Properties predicted by machine learning for possibly hypothetical materials (not first-principles results).

Within ML-r2SCAN, triclinic P<sub>2</sub>Pd<sub>2</sub>Pt<sub>5</sub> [P-1] is found to have a solar energy absorption of an opaque layer of 39.3 %. Within ML-r2SCAN, hexagonal Al<sub>3</sub>Ir<sub>4</sub>OsTa<sub>4</sub>Zr<sub>2</sub> [P6<sub>3</sub>/mmc] is found to have a solar energy absorption of an opaque layer of 45.9 %. Within ML-r2SCAN, V3Si2C2 [I4/mmm] is found to have a solar energy absorption of an opaque layer of 45.0 %. Within ML-r2SCAN, Mn3Co2 [R-3m] is found to have a solar energy absorption of an opaque layer of 41.4 %. orthorhombic Mg<sub>5</sub>Rh<sub>3</sub> [Cmmm] was studied in ML-r2SCAN, where its solar energy absorption of an opaque layer equals 36.8 %. Within ML-r2SCAN, tetragonal IrNiSr [P4<sub>2</sub>/mmc] is found to have a solar energy absorption of an opaque layer of 40.5 %. YAgF2 [P4/mmm] was studied in ML-r2SCAN, where its solar energy absorption of an opaque layer equals 48.4 %. Within ML-r2SCAN, orthorhombic InMoSc [Imma] is found to have a solar energy absorption of an opaque layer of 42.0 %. tetragonal CuPd<sub>4</sub>Ru<sub>6</sub>TaZn<sub>6</sub> [P4mm] was studied in ML-r2SCAN, where its solar energy absorption of an opaque layer equals 37.6 %. Within ML-r2SCAN, cubic Co<sub>2</sub>ScTi<sub>2</sub>W<sub>6</sub>Zn [Fm-3m] is found to have a solar energy absorption of an opaque layer of 36.8 %. Within ML-r2SCAN, tetragonal Ga<sub>4</sub>Ge<sub>3</sub>PdSr<sub>2</sub> [P-4m2] is found to have a solar energy absorption of an opaque layer of 38.7 %. Within ML-r2SCAN, orthorhombic PdSn<sub>4</sub>Zr [Cmcm] is found to have a solar energy absorption of an opaque layer of 35.7 %. tetragonal La<sub>3</sub>Mn<sub>2</sub>Zn [P4mm] was studied in ML-r2SCAN, where its solar energy absorption of an opaque layer equals 36.4 %. orthorhombic Ga<sub>7</sub>Rh<sub>4</sub>S<sub>2</sub>Se<sub>3</sub> [Imm2] was studied in ML-r2SCAN, where its solar energy absorption of an opaque layer equals 59.1 %. SrMgPd [P4/nmm] was studied in ML-r2SCAN, where its solar energy absorption of an opaque layer equals 33.4 %. Within ML-r2SCAN, orthorhombic AgFe<sub>3</sub>Rh<sub>4</sub> [Pmmm] is found to have a solar energy absorption of an opaque layer of 37.0 %.